Machine-learning estimates, not calculations

Q: What does ML-HSE06 give for Cl on O's site next to interstitial N in monoclinic ZrO2 [P21/c]?
A: The binding energy (positive if they attract) (Cl_O(+1) + N_i(+3) → Cl_O–N_i(+4)) is 0.02 eV.

Task: estimate the ML-HSE06 result for one Sr atom in place of a host Ge atom paired with one Hf atom in place of a host Ge atom at nearest-neighbour distance in argutite (GeO2).
Answer: complex binding energy, Hf_Ge(0) + Sr_Ge(-1) → Hf_Ge–Sr_Ge(-1) 0.27 eV

Task: estimate the estimated HSE06 result for a H_i interstitial beside a Re_Sc substitution in cubic Sc2O3 [Ia-3].
Answer: binding energy (positive if they attract) (Re_Sc(0) + H_i(+1) → Re_Sc–H_i(+1)) 1.14 eV

Task: estimate the ML-HSE06 result for a W_Si substitution beside Cd at a Hf site in zircon-type HfSiO4.
Answer: binding energy, neutral complex from neutral partners 7.39 eV

Task: estimate the ML-HSE06 result for one Hf atom in place of a host Ga atom and As substituting for Ga on neighbouring sites in β-Ga2O3.
Answer: binding energy (positive if they attract) (between neutral defects) 0.19 eV

Task: estimate the ML-predicted HSE06 result for an extra, interstitial Co atom beside substitutional Cl on the O sublattice in cuprite Cu2O.
Answer: binding energy with pair and constituents neutral 1.07 eV

Q: What does surrogate HSE06 give for As substituting for S next to substitutional As on the S sublattice in 2H-MoS2 [P63/mmc]?
A: The charge-neutral pair binding energy is 0.68 eV.

Q: What does ML-estimated HSE06 give for a single Re atom replacing Hf directly beside the Y-on-Zr substitution in Hf0.5Zr0.5O2 in hafnia's polar orthorhombic form, with Hf and Zr in alternate (001) planes?
A: The pair binding energy (Re_Hf(-2) + Y_Zr(-1) → Re_Hf–Y_Zr(-3)) is -0.15 eV.

Q: What does ML-predicted HSE give for the complex formed by Ge-site P and Ge-site vanadium in zinc-blende Si0.5Ge0.5 (an ordered alloy)?
A: The binding energy (positive if they attract) (P_Ge(+1) + vanadium_Ge(+1) → P_Ge–vanadium_Ge(+2)) is -0.21 eV.

Task: estimate the ML-predicted HSE06 result for a Nb_Hf substitution next to a Fe interstitial in monoclinic HfO2.
Answer: energy released by the reaction Nb_Hf(+1) + Fe_i(+2) → Nb_Hf–Fe_i(+3) -0.23 eV

Task: estimate the ML-predicted HSE06 result for the 1NN complex of an extra C atom between lattice sites with Co occupying one C site in 4H-SiC [P63mc].
Answer: charge-conserving binding energy for Co_C(+1) + C_i(+2) → Co_C–C_i(+3) 1.34 eV

Q: What does ML-estimated HSE06 give for Nb at a B site beside substitutional Ge on the B sublattice in c-BN?
A: The binding energy (positive if they attract) (Fermi level at the conduction band's bottom) is 1.72 eV.

Q: What does surrogate HSE06 give for the nearest-neighbour configuration of the Cl_Ge substitutional defect and the B-on-Ge substitution in germanium?
A: The energy gain upon B_Ge(-1) + Cl_Ge(+2) → B_Ge–Cl_Ge(+1) is 0.58 eV.

Task: estimate the ML-HSE06 result for C substituting for O directly beside an interstitial O atom in sapphire (Al2O3).
Answer: charge-conserving binding energy for C_O(+1) + O_i(0) → C_O–O_i(+1) 3.76 eV

Q: What does ML-predicted HSE06 give for the S_Si-Li_i complex in c-Si?
A: The binding energy of the pair in charge state +1 is 0.69 eV.

Task: estimate the ML-HSE06 result for a complex of As at an In site and Si replacing an In atom in cubic InP [F-43m].
Answer: binding energy (positive if they attract) (Fermi level at the valence band's top) -0.5 eV